However they are worded, all statements below give machine-learned estimates of the named method's results, not calculations or measurements. Some random noise has been added.

For the vanadium interstitial and a single As vacancy side by side in In0.5Ga0.5As, with In and Ga in alternate (001) planes (the real alloy is mostly random) (remark: all defects neutral), the pairwise binding energy expected from ML-HSE06 is about 1.9 eV.
In ML-HSE06, the binding energy (neutral pair relative to its separate neutral parts, positive if bound) associated with a pair of adjacent defects in Si (Fd-3m) comprising substitutional Ga and Mg on a host lattice site is about 0.5 eV.
The ML-r2SCAN number for the bulk-to-interface segregation energy of an interface between amorphous Al0.6Si0.4O1.7 and Si(001) containing W at an interstitial site (remark: an idealized interface; a learned potential made the glass) is 0.0 eV.
The ML-HSE06 data give the binding energy (energy released when two neutral defects form a neutral pair) for a pair of adjacent defects in Hf0.5Zr0.5O2 in hafnia's polar orthorhombic form, with Hf and Zr in alternate (001) planes comprising Se substituting for O and a single Zr vacancy as 5.95 eV.
The relaxed work of separation (cost per unit area of detaching the film, with the impurity on the more favourable face) for the interface between Pt(111) and rock salt-type VN(001) containing 9.8 H atoms per square nanometre (remark: this method has passed no lab check, and failed one on pairs that react), according to ML-r2SCAN+rVV10, is 1.6 J/m2.
The short answer is that the ML-HSE06 defect binding energy (pair and separate parts all uncharged, positive means bound) for a single Cr interstitial with the S_O substitutional defect as its nearest neighbour in MgO (Fm-3m) is 0.7 eV.
When the F-on-O substitution and an interstitial F atom side by side in fluorite CeO2 is treated with ML-HSE06, the defect-pair binding energy (all species neutral, positive for attraction) is 2.11 eV.
